ML-r²SCAN + spin-orbit coupling gives InTl3Ba2K3Br11 [Cm, monoclinic] a conduction-band spin splitting of 44.4 meV. ML-r²SCAN + spin-orbit coupling gives InAgCs2Br6 [Fm-3m, cubic] a conduction-band spin splitting of 0.0 meV.